## ScMnCuBi₆Te₁₀Se₂ in Cmcm, point defect Zr(Sc)
ML-HSE06 results
remark: further charges may be stable
(0/+) charge transition level above the VBM: 0.85 eV

## BaHfF6 in Cmme, Hf on Ba's site
ML-HSE06 results
remark: further charges may be stable
(0/+) charge transition level above the VBM: 7.79 eV

## Mg₃PN in R3̄c, point defect C(P)
ML-r2SCAN with HSE06 band edges results
remark: further charges may be stable
(0/+) charge transition level above the VBM: 0.17 eV

## Sr₆ZnZr(BO₃)₆ in R3̄, point defect La(Zn)
ML-r2SCAN with HSE06 band edges results
remark: further charges may be stable
(0/+) charge transition level above the VBM: 4.76 eV

## copper scandium gallium oxide Cu₂ScGaO₄ in P3̄m1, point defect Ni(Cu)
ML-r2SCAN with HSE06 band edges results
remark: further charges may be stable
(0/+) charge transition level above the VBM: 0.93 eV

## tungsten(VI) oxide (WO₃) in P2₁/m, W-site vanadium
ML-HSE06 results
remark: further charges may be stable
(0/+) charge transition level above the VBM: 1.00 eV

## Sn₃BN₅ in Pbam, point defect C(N)
ML-DD-RSH-CAM results
remark: further charges may be stable
(0/+) charge transition level above the VBM: 0.64 eV

## magnesium hafnium nitride MgHfN₂ in I4₁/amd, point defect Nb(Hf)
ML-r2SCAN with HSE06 band edges results
remark: further charges may be stable
(0/+) charge transition level above the VBM: 1.76 eV